Properties predicted by machine learning for possibly hypothetical materials.

[ML-r2SCAN] glassy GaGeSe (atomic ratio Ga:Ge:Se = 42:28:30) (remark: a learned potential made the glass): ε(0) = 17.2
[ML-r2SCAN] glassy Zn₁₄.₆In₁₄.₆Ga₆.₂Sn₆.₂O₅₈.₃ (remark: a learned potential made the glass): ε(0) = 14.6